Predictions of a model fitted to DFT for possibly hypothetical materials (not calculations).

ML-HSE06 hybrid DFT run on Mn5MoO4(BO3)2 (space group Pmc21, No. 26) finished: estimated band gap = 1.82 eV
ML-HSE06 hybrid DFT run on MgZnIn4Ge2N8 (space group P-4) finished: estimated band gap = 1.71 eV
ML-HSE06 hybrid DFT run on Sc3InN4 (space group P4/nmm) finished: estimated band gap = 0.93 eV
ML-HSE06 hybrid DFT run on Mn2Sb3Pd6SeS4 (space group Pnma, No. 62) finished: estimated band gap = 0.00 eV